## amorphous SiO2/HfO2 with an oxide layer of 75% Y and 25% Te
ML-r2SCAN results
remark: a learned potential made the glass; this method failed a lab check; the HfO2 is largely crystalline
change in threshold voltage: -0.432 V

## Sr6In2Ga10Se23 (space group No. 4), Se antisite on the Ga site, in the growth that favours it most
ML-r2SCAN+rVV10 with HSE06 band edges results
remark: further charges may be stable
formation energy (EF = Eg/2): 1.68 eV

## Si0.7Y0.3O1.13N0.48/GaN gate stack
ML-r2SCAN with hybrid band edges results
remark: a learned potential made the glass; this method failed a lab check
CBO (Si0.7Y0.3O1.13N0.48 relative to GaN): 2.64 eV

## BaZrO3/LaInO3, coherently strained to (001)-oriented PrScO3
an ML model of a dielectric-dependent hybrid+SOC results
remark: this method failed a lab check
CBM of LaInO3 relative to BaZrO3: 0.19 eV